Properties predicted by machine learning for real and hypothetical materials (not calculations)

TiIr3 contact on β-Ga2O3 (-201) by ML-r2SCAN with HSE06 band edges (remark: this method failed a lab check) => n-type SBH 0.20 eV
junction between β-(In0.125Ga0.875)2O3 and β-(Al0.75In0.25)2O3 on β-AlGaO3(−201) by an ML model of a dielectric-dependent hybrid + SOC (remark: this method failed a lab check) => valence band offset ΔE_v (positive if lower in β-Al1.5In0.5O3) 0.19 eV
VAu2 contact on CdZnTe2 (001) by ML-DFT (r2SCAN) => interfacial energy 0.70 J m-2
Bi2Tl2B3N3O16 [Pbcm] by ML-r2SCAN+U => effective mass of electrons 2.9 m_0
Ag3Te2Se [Cmcm], (110) surface by ML-r2SCAN+rVV10 => electron work function 5.21 eV
ordered Ca3Ce2Hf0.5Zr0.5As6 [C2/m] by ML-hybrid DFT (HSE06) => predicted band gap E_g 0.63 eV
La4K5Si4Se16F [I-4] by ML-DFT (r2SCAN) => effective mass (holes) 2.77 m_0
IrNa2(10-13) slab [P63/mmc] by ML-r2SCAN+rVV10 => surface energy γ 0.45 J m-2
SnZnZr(100) slab [Pnma] by ML-DFT (r2SCAN) => electron work function 3.92 eV
AgYBaS3 [Cmcm] by ML-DFT (r2SCAN) => ΔH_f -1.92 eV/atom
In0.6875Ga0.3125As/In0.75Ga0.25P on GaAs0.8125Sb0.1875(001) by ML-HSE06 + SOC (remark: this method failed a lab check) => conduction band offset ΔE_c (positive if lower in In0.6875Ga0.3125As) 0.48 eV
SnTiMn2Ba4O11(112) slab [I41md] by ML-DFT (r2SCAN) => surface energy γ 1.04 J m-2
amorphous germanium-arsenic-selenium (5 at.% Ge, 39 at.% As and 56 at.% Se) by ML-r2SCAN+D3 (remark: a learned potential made the glass) => energy of formation -0.04 eV/atom
ZnRhZr2 [P4/mmm] by ML-DFT (r2SCAN) => plasma energy 4.20 eV
Y2MgZn7 [P-4m2] by ML-DFT (r2SCAN) => compression modulus 77 GPa
Pd5ScB [P4/mmm] by ML-DFT (r2SCAN) => plasma energy 4.23 eV
Sb3AsSe6(001) slab [P21/m] by ML-r2SCAN+D4 => ionisation energy 5.13 eV
In0.5625Ga0.4375As0.0625Sb0.9375/In0.125Al0.875As0.4375Sb0.5625 on GaSb(001) by ML-HSE06 + SOC (remark: this method failed a lab check) => valence band offset ΔE_v (positive if lower in In0.125Al0.875As0.4375Sb0.5625) 0.68 eV
HfRu3N [Pm-3m], Ru and Hf on each other's sites, charge: 0 by ML-DFT (r2SCAN) => site-exchange energy for two neighboring atoms 4.07 eV
ScSe4 [P4/mcc] by ML-PBEsol + SOC => electrical resistivity at 300 K 66 uOhm cm
Sr8Po8O23 [I4/mmm] by ML-DFT (r2SCAN) => ΔH_f -1.92 eV/atom
BeCdSi2P4 [I-4], Li on Cd's site by ML-r2SCAN with HSE06 band edges (remark: further charges may be stable) => acceptor level (0/-) above E_v 0.07 eV
In2Zn4TeN [P2] by ML-DFT (r2SCAN) => plasma energy 3.77 eV
Mo3Nb on top of a-SiO2 by ML-DFT (r2SCAN) (remark: a learned potential made the glass; this method failed a lab check) => EWF 3.96 eV
ClF5 [Pnma] by ML-hybrid DFT (HSE06) => optical permittivity ε_opt 2.26
Al(001) on MgWO4(010) (wolframite structure) by ML-r2SCAN+rVV10 with HSE06 band edges => n-type SBH 0.42 eV
Sn3Ca2O8 [C2/m], In_{Sn} defect, Δμ at the growth limit of lowest defect ΔH_f by ML-r2SCAN with HSE06 band edges (remark: further charges may be stable) => midgap formation energy 1.02 eV
GaSeBr(010) slab [Pca21] by ML-r2SCAN+rVV10 => ionisation energy 7.16 eV
monolayer BiOBr supported on graphite by ML-r2SCAN+rVV10 with HSE06 band edges (remark: this method failed a lab check) => n-type SBH -0.17 eV
V3BrCl7 [P3m1] by ML-r2SCAN+U+rVV10 => ΔH_f -1.44 eV/atom
SnCs5P3 [C2/m], P_{Cs} defect by ML-hybrid DFT (HSE06) (remark: further charges may be stable) => acceptor level (0/-) above E_v 1.06 eV
Na2BaSiTe3S [P1] by ML-hybrid DFT (HSE06) => optical permittivity ε_opt 5.19